Properties predicted by machine learning for possibly hypothetical materials:

With ML-r2SCAN meta-GGA, we obtain for AcWO4Cl (Pnma, No. 62) (remark: without LO-TO splitting) a highest optical phonon frequency at Γ of 992 cm⁻¹.
With ML-r2SCAN+rVV10, we obtain for the Au5Ge2As3 (10-1) surface (P21, No. 4) a surface energy σ of 0.7 J/m².
With ML-r2SCAN meta-GGA, we obtain for Nb3AsSe2 (Immm, No. 71) a free-carrier plasma frequency of 4.1 eV.
Calculations on amorphous C78Si11N6H5 at 2.781 g/cm³ with ML-r2SCAN+rVV10 (remark: a learned potential made the glass) yield a Young's modulus of elasticity of 371 GPa.
Calculations on Co3Si5 (R-3m) with ML-r2SCAN meta-GGA yield a plasma energy ħω_p (r2SCAN) of 5.0 eV.
Calculations on K3Sc(PO4)2 (P-3m1, No. 164) with ML-r2SCAN meta-GGA yield an electronic dielectric constant of 2.7.
Calculations on an amorphous SiO2/HfO2 gate stack with 75% La–25% Zr oxide dipole layer with ML-r2SCAN meta-GGA (remark: a learned potential made the glass; this method failed a lab check; the HfO2 is largely crystalline) yield a V_th shift of -0.52 V.
Calculations on Mg14TaTi7Sn2Pd23 (P21/m, No. 11) with ML-r2SCAN meta-GGA yield a heat of formation of -0.6 eV/atom.